Machine-learning estimates, not calculations

Task: estimate the ML-predicted r²SCAN+rVV10 result for F-43m AlP(110) on top of P63mc PbI2(0001).
Answer: work of separation 0.2 J/m²

Task: estimate the ML-predicted r²SCAN+rVV10 result for I41/a SrMoO4(101) on top of P3221 SiO2(01-11).
Answer: work of separation 0.65 J/m²

Q: What does ML-predicted r²SCAN+rVV10 give for P6/mmm NbAu2(10-10) on top of R-3m Bi(0001)?
A: The work of separation is 1.98 J/m².

Q: What does ML-predicted r²SCAN+rVV10 give for F-43m AlAs(110) on top of Pnma BaCl2(100)?
A: The work of separation is 0.63 J/m².

Q: What does ML-predicted r²SCAN+rVV10 give for Fm-3m Au(100) on top of I41/a BaAu2O4(100) (remark: this method failed a lab check: work of separation)?
A: The work of separation is 1.73 J/m².

Task: estimate the ML-predicted r²SCAN+rVV10 result for F-43m CdTe(111)B on top of P63mc PbI2(0001).
Answer: work of separation 0.22 J/m²

Q: What does ML-predicted r²SCAN+rVV10 give for Fm-3m InTe(110) on F-43m ScAuSn(110) (remark: this method failed a lab check: work of separation)?
A: The work of separation is 1.75 J/m².

Task: estimate the ML-predicted r²SCAN+rVV10 result for I41/amd SrCu2O2(100) on top of 4H SiC(11-20).
Answer: work of separation 2.53 J/m²

Q: What does ML-predicted r²SCAN+rVV10 give for Pnnm CuSe2(010) on top of Pna21 BeSiN2(010) (remark: this method failed a lab check: work of separation)?
A: The work of separation is 0.83 J/m².

Task: estimate the ML-predicted r²SCAN+rVV10 result for Immm V3B4(110) on I4/m Ti4O5(001).
Answer: work of separation 2.96 J/m²

Q: What does ML-predicted r²SCAN+rVV10 give for P63/mmc BN(0001) on top of P-62m NaO(10-10)?
A: The work of separation is 0.46 J/m².

Q: What does ML-predicted r²SCAN+rVV10 give for Pbcm TlF(100) on top of R-3m CuRhO2(10-14)?
A: The work of separation is 0.51 J/m².

Task: estimate the ML-predicted r²SCAN+rVV10 result for Im-3m Nb(111) on top of P-3m1 SrMg2Sb2(0001) (remark: this method failed a lab check: work of separation).
Answer: work of separation 2.51 J/m²

Task: estimate the ML-predicted r²SCAN+rVV10 result for Fm-3m Co2MnGe(110) on top of P-3m1 CaI2(0001) (remark: this method failed a lab check: work of separation).
Answer: work of separation 0.36 J/m²

Task: estimate the ML-predicted r²SCAN+rVV10 result for I41md TaAs(001) on top of P63/mcm Ta5N6(10-10).
Answer: work of separation 4.04 J/m²

Q: What does ML-predicted r²SCAN+rVV10 give for P63/mmc Zr3Al3C5(0001) on top of Cmcm YGe(010)?
A: The work of separation is 2.29 J/m².